film of bcc V(110) on rhombohedral AlF$_{3}$(01$\bar{1}$2); ML-r²SCAN+rVV10 with HSE06 band edges (remark: this method failed a lab check); electron barrier: 3.35 eV
La$_{4}$ZnS$_{3}$ (space group I4/mmm), neutral sulfur monovacancy, in the sulfur-rich limit; ML-r²SCAN+rVV10; formation energy: 5.33 eV
film of bcc Cs(110) on orthorhombic YF$_{3}$(010); ML-r²SCAN+rVV10 with HSE06 band edges (remark: this method failed a lab check); electron barrier: 1.80 eV
HgCa2O3 (space group R-3m), Ca migration by the interstitial mechanism, charge: 2, path: the easiest; ML-r²SCAN on a learned potential's paths; migration barrier: 0.63 eV
LuNi$_{3}$Rh$_{2}$ (space group P6/mmm); ML-r2SCAN; resistivity at 300 K: 20.8 μΩ cm
Pt(111) on NiSi2(111) (fluorite structure); ML-r²SCAN+rVV10 (remark: this method failed a lab check); work of separation: 4.01 J/m²
Mn$_{2}$Fe$_{3}$V(PO$_{4}$)$_{6}$ (space group R3), Fe and V on each other's sites, charge: 0; ML-r²SCAN+U; energy to exchange two nearby atoms: 0.78 eV
GaAlO3 (space group Pna21), Si on Ga's site; ML-HSE06 (remark: further charges may be stable); transition level above valence band (+1/0): 5.22 eV
K$_{2}$AgGaSb$_{2}$ (space group Ibam); ML-r²SCAN+rVV10; formation energy: -0.41 eV per atom
BiSb3Se6 (space group R3m), (10-11) surface, from the bulk band edges; ML-r2SCAN; ionization potential: 4.98 eV
In0.0625Al0.6875Ga0.25As/In0.5Al0.5P on GaAs(001); ML-HSE06+SOC (remark: this method failed a lab check); hole barrier from the first layer into the second: 0.43 eV
Ba$_{2}$ZrCeS$_{6}$ (space group P4/m); ML-r2SCAN; bulk modulus: 64 GPa